Machine-learning estimates, not calculations

1. wurtzite AlN (P63mc), As_N-Li_Al complex: ML-predicted HSE06 complex binding energy, As_N(+1) + Li_Al(0) → As_N–Li_Al(+1) 3.62 eV
2. monoclinic ZrO2 (P21/c), B on Zr's site next to interstitial H: estimated HSE06 fixed-charge binding energy for B_Zr(-1) + H_i(-1) → B_Zr–H_i(-2) 1.07 eV
3. wurtzite GaN (P63mc), I at a site normally held by N immediately neighbouring Zr on the Ga sublattice: estimated HSE06 (remark: shallow levels aren't counted) +3/+1 thermodynamic level (from VBM) 2.31 eV
4. germanium, As_Ge-Be_i complex: ML-estimated HSE06 energy gain upon As_Ge(+1) + Be_i(0) → As_Ge–Be_i(+1) 0.42 eV
5. α-Al2O3, substitutional Ta on the Al site next to the Te-on-O substitution: ML-HSE06 complex binding energy for total charge +1 0.65 eV
6. zinc-blende GaP, single Y atom replacing Ga with Na on the Ga sublattice as its nearest neighbour: surrogate HSE06 binding energy (positive if they attract) (Na_Ga(-1) + Y_Ga(0) → Na_Ga–Y_Ga(-1)) 0.07 eV
7. cubic diamond (C), O occupying one C site with a single F interstitial as its nearest neighbour: ML-predicted HSE06 binding energy (positive if they attract) (between neutral defects) 5.83 eV
8. β-Ga2O3, arsenic atom occupying an oxygen site paired with a tellurium atom occupying an oxygen site: estimated HSE06 neutral binding energy 0.56 eV
9. beta-Si3N4 (P63/m), nearest-neighbour pair of B occupying one Si site and C at a site normally held by Si: ML-HSE06 binding energy of the complex formed via B_Si(-1) + C_Si(-1) → B_Si–C_Si(-2) -0.15 eV
10. Hf0.5Zr0.5O2 in hafnia's polar orthorhombic form, with Hf and Zr in alternate (001) planes, Y_Zr-V_Zr complex: ML-HSE06 (remark: shallow levels aren't counted) transition level above valence band (-1/-2) 1.81 eV
11. monoclinic HfO2, Cd occupying one Hf site adjacent to the Li interstitial: ML-predicted HSE06 binding energy with pair and constituents neutral 5.06 eV
12. rutile GeO2, N_O-Be_i complex: ML-HSE06 binding energy (Fermi level at mid-gap) 1.5 eV
13. zinc-blende GaAs, first-neighbour pair formed by Ga substituting for As and Ge on the Ga sublattice: surrogate HSE06 (remark: shallow levels aren't counted) transition level above valence band (+1/0) 0.11 eV
14. 4H-carborundum, pair made of an interstitial sodium atom and silicon-site vanadium: ML-predicted HSE06 binding energy for neutral defects (energy cost of separating the pair) 2.1 eV
15. cuprite (Cu2O), C_O-F_O pair: estimated HSE06 binding energy (positive if they attract) (C_O(-1) + F_O(-1) → C_O–F_O(-2)) -0.14 eV
16. zinc-blende CdTe (F-43m), I occupying one Te site directly beside a single Ga atom replacing Cd: surrogate HSE06 binding energy (positive if they attract) (Ga_Cd(+1) + I_Te(+1) → Ga_Cd–I_Te(+2)) -0.35 eV